Learned estimates of DFT results for materials that may not exist (not calculations):

[ML-r2SCAN] KZr2TiN4 (R-3m): average elastic wave velocity v_m = 5.11 km/s
[ML-r2SCAN] tetragonal ZrNiAg (No. 129): average elastic wave velocity v_m = 2.71 km/s
[ML-r2SCAN+rVV10] ErSb2 (P4/nmm): average elastic wave velocity v_m = 2.22 km/s
[ML-r2SCAN] monoclinic Mg2Fe2Ge2Si (No. 12): average elastic wave velocity v_m = 3.30 km/s